A fitted model's guesses for real and hypothetical materials (not calculations).

Compound	Symmetry	Case	Functional	Result
barium aluminum oxide	P2₁, #4	-	ML-DFT-r2SCAN	mean lattice thermal conductivity with one isotope of each element at 300 K by the Boltzmann equation in r2SCAN 2.6 W/(m K)
Ca₃GeO₅	P6₃mc, #186	-	ML-DFT-r2SCAN	mean lattice thermal conductivity with one isotope of each element at 300 K by the Boltzmann equation in r2SCAN 4 W/(m K)
Ba₃Si₂B₂TeO₁₃	P1, #1	temperature: 300	ML-DFT-r2SCAN	mean lattice thermal conductivity with one isotope of each element at 300 K by the Boltzmann equation in r2SCAN 1.7 W/(m K)
PbRuF₆	P1̄, #2	at T = 300 K	ML-DFT-r2SCAN	isotopically pure lattice thermal conductivity 1.2 W/(m K)
BaZn₂Ti₂O₇	Cmcm, #63	-	ML-DFT-r2SCAN	mean lattice thermal conductivity with one isotope of each element at 300 K by the Boltzmann equation in r2SCAN 4 W/(m K)
KSrTaSe4	P21/m	temperature: 300	ML-r2SCAN+rVV10	mean lattice thermal conductivity with one isotope of each element at 300 K by the Boltzmann equation in r2SCAN 0.5 W/(m K)
MnAl2Cu2S3O2	I212121	-	ML-r2SCAN+rVV10	mean lattice thermal conductivity with one isotope of each element at 300 K by the Boltzmann equation in r2SCAN 2.0 W/(m K)
Ga₃AlP₄	I4̄2m, #121	at T = 300 K	ML-DFT-r2SCAN	isotopically pure lattice thermal conductivity 58 W/(m K)
BaGeB₂S₆	P1, #1	at T = 300 K	ML-DFT-r2SCAN	isotopically pure lattice thermal conductivity 3.0 W/(m K)
K4Nb2O7	C2/m	at 300 K	ML-DFT-r2SCAN	isotopically pure lattice thermal conductivity 0.9 W/(m K)
cubic perovskite rubidium calcium trifluoride	-	at T = 300 K	ML-DFT-r2SCAN	isotopically pure lattice thermal conductivity 1.9 W/(m K)
Al3In2GaSe3S6	Cmc21	at 300 K	ML-r2SCAN+rVV10	isotopically pure lattice thermal conductivity 4 W/(m K)
NiB4O7	P6522	at 300 K	ML-r2SCAN+U	isotopically pure lattice thermal conductivity 25 W/(m K)
LiAg₃Ta₄O₁₂	Pm, #6	at T = 300 K	ML-DFT-r2SCAN	isotopically pure lattice thermal conductivity 2.4 W/(m K)
Sr₃Ga₂P₄	C2/c, #15	-	ML-r2SCAN+rVV10	mean lattice thermal conductivity with one isotope of each element at 300 K by the Boltzmann equation in r2SCAN 2.6 W/(m K)
Na₅GeP₃	P2₁/c, #14	temperature: 300	ML-DFT-r2SCAN	mean lattice thermal conductivity with one isotope of each element at 300 K by the Boltzmann equation in r2SCAN 0.9 W/(m K)
Y2Si3O3N4	C2	at 300 K	ML-r2SCAN+rVV10	isotopically pure lattice thermal conductivity 4 W/(m K)
Be₄SeS₃	P4̄3m, #215	at T = 300 K	ML-DFT-r2SCAN	isotopically pure lattice thermal conductivity 82 W/(m K)
SrZnOSe	C2/m, #12	at T = 300 K	ML-DFT-r2SCAN	isotopically pure lattice thermal conductivity 3 W/(m K)
Ba₃AsN	P6₃/mmc, #194	-	ML-r2SCAN+rVV10	mean lattice thermal conductivity with one isotope of each element at 300 K by the Boltzmann equation in r2SCAN 1.3 W/(m K)
Ca2Y2O5	P212121	at 300 K	ML-DFT-r2SCAN	isotopically pure lattice thermal conductivity 4 W/(m K)
Sc₃AsS₃	P4₁, #76	at T = 300 K	ML-DFT-r2SCAN	isotopically pure lattice thermal conductivity 6 W/(m K)
Rb₂SiSnTe₄	I4̄2m, #121	-	ML-r2SCAN+rVV10	mean lattice thermal conductivity with one isotope of each element at 300 K by the Boltzmann equation in r2SCAN 0.5 W/(m K)
Ba₃Te₂O	Imm2, #44	-	ML-r2SCAN+rVV10	mean lattice thermal conductivity with one isotope of each element at 300 K by the Boltzmann equation in r2SCAN 1.5 W/(m K)
AgVSb₄S₈	F4̄3m, #216	at T = 300 K	ML-DFT-r2SCAN	isotopically pure lattice thermal conductivity 0.9 W/(m K)
Mg₃TeO₂	Cc, #9	-	ML-DFT-r2SCAN	mean lattice thermal conductivity with one isotope of each element at 300 K by the Boltzmann equation in r2SCAN 8 W/(m K)
Ca₄Sm₇TmO₁₆	Fd3̄m, #227	-	ML-DFT-r2SCAN	mean lattice thermal conductivity with one isotope of each element at 300 K by the Boltzmann equation in r2SCAN 7 W/(m K)
bismuth orthoborate	R3̄, #148	at T = 300 K	ML-r2SCAN+rVV10	isotopically pure lattice thermal conductivity 4 W/(m K)
CaMgTe₂	P3m1, #156	at T = 300 K	ML-r2SCAN+rVV10	isotopically pure lattice thermal conductivity 5 W/(m K)
Zn₅In₂S₈	P2, #3	at T = 300 K	ML-DFT-r2SCAN	isotopically pure lattice thermal conductivity 9 W/(m K)
C26H16N6	P-1	at 300 K	ML-r2SCAN+rVV10	isotopically pure lattice thermal conductivity 2.3 W/(m K)
W₁₁MoO₃₆	Pmmm, #47	at T = 300 K	ML-DFT-r2SCAN	isotopically pure lattice thermal conductivity 7 W/(m K)